These notes report only estimates from a machine-learned model of what the named methods would give, not calculations or measurements. Some random noise has been added.

If you need the binding energy (cost of moving the two defects far apart, all species neutral) for a defect pair in ZrO2 with C at a site normally held by O next to a single Na atom replacing Zr, ML-estimated HSE06 gives 4.61 eV.
If you need the defect-pair binding energy (all species neutral, positive for attraction) for substitutional Si on the F site paired with one Sc atom in place of a host Ca atom at nearest-neighbour distance in CaF2 (Fm-3m), ML-estimated HSE06 gives about 3.54 eV.
Checked the ML-estimated HSE06 pairing energy (isolated neutral defects minus neutral pair, positive if bound) for a complex of an interstitial S atom and the W-on-Zn substitution at nearest-neighbour separation in zinc-blende ZnSe and got about 2.8 eV.
For reference, the ML-estimated HSE06 pair binding energy for Mo occupying one Si site as a nearest neighbour of S at an interstitial site in hafnon, HfSiO4 (remark: all defects neutral) is 2.3 eV.
For reference, the ML-estimated HSE06 binding energy (separated minus paired, all defects neutral) for Ba at a site normally held by W and Hf at a site normally held by W on neighbouring sites in WSe2 (P63/mmc) is about 0.3 eV.
